{"compound": "La2Rh2PtGa3", "space_group": "Amm2", "method": "ML-DFT-r2SCAN", "interband contribution to ε2 at 1.25 eV": 27.1}